None of the values below was calculated or measured; each is a machine-learned estimate of what the named method would yield. Some random noise has been added.

Estimated HSE06 pair binding energy (energy of the isolated neutral defects minus that of the neutral pair) for the nearest-neighbour configuration of the Fe-on-Y substitution and one As atom in place of a host O atom in bixbyite Y2O3: 2.5 eV.
Estimated HSE06 | monoclinic ZrO2 with a single Ti atom replacing Zr sitting right next to substitutional Ti on the Zr site (remark: all defects neutral) | defect-defect binding energy | 0.89 eV
Estimated HSE06 | a pair of adjacent defects in C (Fd-3m) comprising vanadium substituting for C and an interstitial Ni atom (remark: all defects neutral) | binding energy | 3.37 eV
Note that the estimated HSE06 neutral-state binding energy for a single Te atom replacing F immediately neighbouring the Bi-on-Ca substitution in fluorite CaF2 is 4.46 eV.
[estimated HSE06] The neutral-pair binding energy for an extra Co atom between lattice sites directly beside an interstitial H atom in SiC (P63mc) is 1.80 eV.
Next is a complex of S at a site normally held by N and Sn occupying one Si site at nearest-neighbour separation in Si3N4 (remark: all defects neutral), where estimated HSE06 puts the pairwise binding energy at about 1.0 eV.
The estimated HSE06 number for the binding energy (neutral pair relative to its separate neutral parts, positive if bound) of a single Sc interstitial and the Hf interstitial side by side in AlN (P63mc) is 0.06 eV.
The estimated HSE06 result for the pair binding energy of the N_i defect adjacent to one P atom in place of a host O atom in ZrO2 (P21/c) (remark: all defects neutral) is about 1.5 eV.
We consider the Mo vacancy immediately neighbouring the C-on-Mo substitution in monolayer MoTe2, for which the estimated HSE06 neutral complex binding energy is about 1.0 eV.
[estimated HSE06] The pair binding energy (energy of the isolated neutral defects minus that of the neutral pair) for Pd on the Ga sublattice directly beside S at a site normally held by As in InGaAs2 (P-4m2) is 0.9 eV.
The pairing energy (isolated neutral defects minus neutral pair, positive if bound) obtained with estimated HSE06 for a complex of a single Zr atom replacing Ti and Mo substituting for Ti at nearest-neighbour separation in anatase TiO2 is 0.4 eV.
Entry for monolayer WS2 with an adsorbed Ru atom sitting right next to H substituting for S: estimated HSE06 neutral-pair binding energy (positive when the pair is more stable than its separate neutral parts) = 2.30 eV.
For interstitial Ru in the first coordination shell of Ni occupying one Hf site in HfO2 (Pca21), estimated HSE06 gives the defect-pair binding energy (all species neutral, positive for attraction) as 6.2 eV.
If estimated HSE06 is used for a single As atom replacing Ga directly beside the Fe_i defect in zinc-blende GaSb, the resulting neutral-pair binding energy (positive when the pair is more stable than its separate neutral parts) is 1.0 eV.
